Estimates, from a fitted model

# ML-estimated average atomic volume [Å³ per atom]
Rb2CrCuF7 = 15.0
Y4PdO7 = 13.3
Sm4S3Br6 = 28
Bi3Cr6Y3N3O14 = 11.7
KRb2AlCl6 = 29
MnH9S2Br3O2 [P2_1/c, No. 14] = 15.2
SnB2Ga2Cl2O6 [I4_1/amd, No. 141] = 16.4
CsYZn0.6Ba0.4Se3 = 31